Predictions of a model fitted to DFT for materials that may not exist

Lu2Ga2Ge [C2/m, monoclinic] by ML-r2SCAN → σ_abs/V for a small spherical nanoparticle in water at λ = 700–1350 nm 5.42 μm²/μm³
LaZn3Sc [P-6m2, hexagonal] by ML-r2SCAN → universal anisotropic index 0.52
In4Ge3Te5Se4 [Cmmm, orthorhombic] by ML-r2SCAN+rVV10 → Pugh's ratio B/G 1.92
SmNbO4 [C2/c] by ML-r2SCAN → lattice contribution to the permittivity ε_latt 15.4